# Predictions of a model fitted to DFT for possibly hypothetical materials (not first-principles results)

Crystal; Symmetry; System; Theory; Remark; Result
monoclinic NaUPO₆; P2₁/c; -; ML-r2SCAN; -; G 24.6 GPa
Pm-3m BaSnO3(100) on Pm-3m Ca3BiN(100); -; -; ML-r2SCAN+rVV10 with HSE06 band edges; -; valence band offset Ev(film) − Ev(substrate) -3.56 eV
amorphous Ti63Al37 oxynitride with 66% N; -; -; ML-r2SCAN+rVV10; a learned potential made the glass; density (d) 3.84 g cm⁻³
amorphous Sr50La24Si21Ta5 oxide; -; -; ML-r2SCAN; a learned potential made the glass; ε(0) 14.8
Y9Ni6Sn17S3; I-43m; -; ML-r2SCAN; -; predicted bandgap energy 0.00 eV
Sr3Ru4Sn2As2; P-3m1; -; ML-HSE06; -; predicted bandgap energy 0.00 eV
orthorhombic WNiB; Cmcm; (130)-oriented surface; ML-r2SCAN; -; work function φ 5.01 eV
TaN-terminated Ta₂N(101̄1)–Pd(001) interface; -; -; ML-r2SCAN+rVV10; this method failed a lab check; ideal work of separation 3.69 J/m2